The (011) face of BaAu2GeS4 (space group C222_1, No. 20) (from the bulk band edges) was studied in ML-r²SCAN, where its ionization energy equals 5.4 eV. Within ML-r2SCAN+rVV10 with HSE06 band edges, In6S7(100) with a SrTiO3(100) overlayer, coincidence cell 2 is found to have a barrier height for holes going from SrTiO3 to In6S7 of -2.4 eV. Na2ScInO4 (space group P2/m, No. 10) was studied in ML-r²SCAN, where its electron effective mass equals 0.4 m_0. Within an ML model of a dielectric-dependent hybrid + SOC, β-Al0.5In0.5GaO3/β-Ga2O3 on β-Al0.25Ga1.75O3(001) (remark: this method failed a lab check) is found to have a barrier height for electrons going from β-Al0.5In0.5GaO3 to β-Ga2O3 of 0.1 eV. Within ML-r2SCAN+rVV10, Si0.72Zr0.21Sn0.04Sr0.03O1.97 glass (remark: a learned potential made the glass) is found to have an energy of formation ΔEf of -3.1 eV atom⁻¹. V_C in C12H17N4O6P (space group Pmn2_1, No. 31) was studied in ML-HSE (remark: further charges may be stable), where its ε(+/0) − Ev equals 0.3 eV. Al3AsSe3 (space group C2/m) was studied in ML-r²SCAN, where its ε∞ (r2SCAN) equals 6.0. Within ML-r²SCAN, the (110) face of NbMo3 (space group Pm-3m, No. 221) is found to have a work function of 4.4 eV.